Output of a DFT surrogate for materials that may not exist (not simulated directly).

At the ML-r2SCAN meta-GGA level, Mg2Ag5Cu in Pbam shows a minimum unscreened ħω_p over polarizations of 8.1 eV.